A fitted model's guesses for possibly hypothetical materials:

When 6H-SiC(0001) covered by YAu is calculated with ML-r2SCAN with HSE06 band edges (remark: this method failed a lab check), the n-type Schottky barrier height is 1.15 eV. When a neutral vacancy on the indium sublattice in Y2ScIn (Fm-3m, cubic) (In-rich) is calculated with ML-DFT (r2SCAN), the defect formation energy is 3.17 eV. When C16H20N (P21, monoclinic) is calculated with ML-r2SCAN+rVV10, the average electron effective mass is 6.3 m_0. We ran ML-DFT (r2SCAN) on Y6Zr3W3N16 (Pm, monoclinic) and found that its predicted band-gap energy is 1.43 eV. We ran ML-DFT (r2SCAN) on Ba2BiScO5 (Cmc21, orthorhombic) and found that its average electron effective mass is 0.91 m_0. When BiHgO2Br (P21/m, monoclinic) is calculated with ML-DFT (r2SCAN), the ε_∞ (r2SCAN) is 5.48. We ran ML-HSE06+SOC on a Ge0.90625Si0.09375/Ge0.5Si0.5 heterostructure (substrate: Si0.03Ge0.97(001)) (remark: this method failed a lab check) and found that its barrier height for holes going from the first layer to the second layer is 0.23 eV. When AcCu2Al3 (P6/mmm) is calculated with ML-DFT (r2SCAN), the formation energy per atom is -0.39 eV/atom. When a (001) slab of VMoS (P4/nmm, tetragonal) is calculated with ML-vdW-DF3-opt2, the E_vac − E_F is 4.45 eV. When a (100) slab of NaGe2Te8Au4 (P-4m2, tetragonal) is calculated with ML-r2SCAN+rVV10, the E_vac − E_F is 5.01 eV. We ran ML-r2SCAN+rVV10 with HSE06 band edges on AgMg(110) bonded to anatase-type TiO2(001) and found that its n-type Schottky barrier height is 0.04 eV. When Sr2MnTiO6 (P4/mmm, tetragonal) is calculated with ML-r2SCAN+rVV10, the average electron effective mass is 0.46 m_0. When monolayer HfSe2 on Ni(111) is calculated with ML-r2SCAN+rVV10, the rigid work of separation is 1.13 J m-2. When Te2SO7(010) on top of V3Ge(100) is calculated with ML-r2SCAN+rVV10 (remark: this method failed a lab check), the interfacial work of separation is 1.89 J m-2. We ran ML-DFT (r2SCAN) on a solid solution of zirconium in rhodium at a temperature of 750 K and found that its free energy of solute segregation to grain boundaries is -0.54 eV. We ran ML-DFT (r2SCAN) on ThSi (Pm-3m) and found that its predicted band-gap energy is 0.00 eV. We ran ML-DFT (r2SCAN) on Rb2Pt(BrO3)6 (R-3, rhombohedral) and found that its bulk modulus B is 20.8 GPa. When a (100) slab of La2Ta3Y4 (Pnma, orthorhombic) is calculated with ML-DFT (r2SCAN), the E_vac − E_F is 2.82 eV. When FeIr7 (Fm-3m) is calculated with ML-DFT (r2SCAN), the predicted band-gap energy is 0.00 eV. We ran ML-hybrid DFT (HSE06) on Ca8W7MoN24 (P1) and found that its formation energy per atom is -0.64 eV/atom. When a (01-15) slab of AlCoAg2Se2S2 (R-3m, rhombohedral) (from the bulk band edges) is calculated with ML-hybrid DFT (HSE06), the E_vac − E_VBM is 6.02 eV. We ran ML-DFT (r2SCAN) on Rb2S2Te5 (P21/m, monoclinic) and found that its valence-band hole effective mass is 0.69 m_0. When InGaP2(001) covered by La3Sn7 is calculated with ML-DFT (r2SCAN), the interfacial energy is -0.13 J m-2. We ran ML-DFT (r2SCAN) on Hf3Sc2Si2Ag2 (Fmmm, orthorhombic) and found that its Drude plasma energy ħΩ_p is 2.49 eV. We ran ML-r2SCAN+D3 on amorphous Si17Ge23Sb11S32Se17 (remark: a learned potential made the glass) and found that its formation energy per atom (ΔE_f) is -0.27 eV/atom. We ran ML-r2SCAN+rVV10 on a (0001) slab of SrSn3I8 (R-3m, rhombohedral) (from the bulk band edges) and found that its E_vac − E_VBM is 5.99 eV. We ran ML-DFT (r2SCAN) on LaMg2In (Cm) (remark: without LO-TO splitting) and found that its ω_max(Γ) is 237 cm-1. When a (01-18) slab of Bi4S3Se (R-3m, rhombohedral) is calculated with ML-RPBE, the DFT (RPBE) adsorption energy for O* is 0.84 eV. When P-62m SrP(10-10) on P-3m1 BaMg2P2(0001) is calculated with ML-r2SCAN+rVV10 with HSE06 band edges, the barrier height for holes going from the film to the substrate is 0.66 eV. When HfS2(0001) with a SiGe(110) overlayer is calculated with ML-r2SCAN+rVV10 with HSE06 band edges, the barrier height for holes going from the film to the substrate is 1.30 eV. When Al(100) on top of BiGaO3(001) is calculated with ML-r2SCAN+rVV10 (remark: this method failed a lab check), the interfacial work of separation is 1.41 J m-2. When a lithium-for-calcium substitution in CaYCuTeSe2 (Cmcm, orthorhombic) (in the growth that favours it most) is calculated with ML-r2SCAN+rVV10 with HSE06 band edges (remark: further charges may be stable), the defect formation energy at mid-gap is 0.14 eV.